Estimated by a model fitted to DFT

According to ML-estimated HSE06, Al on Si's site next to Zn on Si's site in 3C-SiC [F-43m] (remark: shallow levels aren't counted) has a (-/2-) level's depth below the conduction band minimum of 1.33 eV. At the ML-predicted HSE06 level, F on N's site next to a vacancy of N in wurtzite GaN [P63mc] (remark: shallow levels aren't counted) shows a (+/0) level's depth below the conduction band minimum of 0.22 eV. At the ML-estimated HSE06 level, a defect pair of substitutional Lu on the Al site and substitutional Ca on the La site in rhombohedral perovskite AlLaO3 (remark: shallow levels aren't counted) shows a (0/-) level's depth below the conduction band minimum of 4.76 eV. According to surrogate HSE06, a defect pair of Co at an interstitial site and a missing O atom in monoclinic HfO2 [P21/c, no. 14] (remark: shallow levels aren't counted) has a (4+/3+) level's depth below the conduction band minimum of 3.69 eV. According to estimated HSE06, a defect pair of substitutional S on the P site and substitutional Li on the In site in zincblende InP [F-43m, no. 216] (remark: shallow levels aren't counted) has a (0/-) level's depth below the conduction band minimum of 1.26 eV. At the ML-estimated HSE06 level, a defect pair of substitutional Lu on the Zn site and substitutional Li on the In site in ZnGaInO4 [P2/m, no. 10] (alloy in an ordered configuration) (remark: shallow levels aren't counted) shows a (0/-) level's depth below the conduction band minimum of 2.19 eV. At the estimated HSE06 level, a defect pair of Mn at an interstitial site and Cr at an interstitial site in wurtzite AlN (remark: shallow levels aren't counted) shows a (0/-) level's depth below the conduction band minimum of 0.28 eV. At the estimated HSE06 level, a defect pair of substitutional Na on the Ga site and substitutional Ge on the In site in CuAu-I ordered In0.5Ga0.5As [P-4m2, no. 115] (alloy in an ordered configuration) (remark: shallow levels aren't counted) shows a (0/-) level's depth below the conduction band minimum of 0.58 eV. At the ML-HSE06 level, a defect pair of substitutional Re on the Ti site and substitutional Ag on the Ti site in rutile TiO2 [P42/mnm, no. 136] (remark: shallow levels aren't counted) shows a (-/2-) level's depth below the conduction band minimum of 0.65 eV. According to estimated HSE06, a defect pair of substitutional C on the La site and substitutional C on the La site in A-La2O3 (remark: shallow levels aren't counted) has a (3+/2+) level's depth below the conduction band minimum of 4.56 eV. According to ML-estimated HSE06, a defect pair of substitutional Ti on the Zn site and substitutional Ga on the O site in wurtzite ZnO [P63mc, no. 186] (remark: shallow levels aren't counted) has a (3+/+) level's depth below the conduction band minimum of 1.88 eV.